Neural-network predictions.

## Cs₃Y₂SbSe₆ (C2/m)
ML-r2SCAN+rVV10 results
estimated smallest direct gap including spin–orbit coupling (SOC): 2.39 eV

## gallium indium telluride (GaInTe₃) (Cc)
ML-HSE results
estimated smallest direct gap including spin–orbit coupling (SOC): 1.28 eV

## potassium lithium titanium selenide (K₂Li₂TiSe₄) (I4̄2m)
ML-r2SCAN+rVV10 results
estimated smallest direct gap including spin–orbit coupling (SOC): 2.38 eV

## AcHBr₂ (P2₁/m)
ML-r²SCAN results
estimated smallest direct gap including spin–orbit coupling (SOC): 4.38 eV

## strontium magnesium gallium arsenide (Sr₂MgGa₂As₄) (C2/m)
ML-HSE results
estimated smallest direct gap including spin–orbit coupling (SOC): 0.63 eV

## copper gallium telluride (CuGaTe) (P2₁/c)
ML-r2SCAN+rVV10 results
estimated smallest direct gap including spin–orbit coupling (SOC): 0.41 eV

## Rb₆Gd₂Y₃ScTe₁₂ (C2/m)
ML-HSE results
estimated smallest direct gap including spin–orbit coupling (SOC): 1.94 eV

## Y₁₂Tc₂I₅Cl₁₅ (C2)
ML-HSE results
estimated smallest direct gap including spin–orbit coupling (SOC): 0.86 eV

## SrVSbO₆ (Cc)
ML-HSE results
estimated smallest direct gap including spin–orbit coupling (SOC): 3.59 eV

## rubidium cobalt chromium selenide (Rb₂CoCrSe₄) (Fddd)
ML-HSE results
estimated smallest direct gap including spin–orbit coupling (SOC): 1.08 eV

## Sb2Te2S (R3m)
ML-GW (G0W0@r2SCAN) results
estimated smallest direct gap including spin–orbit coupling (SOC): 0.56 eV

## Ca₂CeTiW₂O₁₂ (C2)
ML-r²SCAN results
estimated smallest direct gap including spin–orbit coupling (SOC): 2.32 eV

## barium calcium tungsten oxide (BaCa₇W₈O₃₂) (P4̄)
ML-HSE results
estimated smallest direct gap including spin–orbit coupling (SOC): 5.52 eV

## Ca₂AsN₃ (Cmc2₁)
ML-HSE results
estimated smallest direct gap including spin–orbit coupling (SOC): 3.91 eV

## LiGeS2 (Pnma)
ML-HSE results
estimated smallest direct gap including spin–orbit coupling (SOC): 2.71 eV

## cesium sodium yttrium bromide (Cs₂NaYBr₆) (I4/m)
ML-HSE results
estimated smallest direct gap including spin–orbit coupling (SOC): 5.42 eV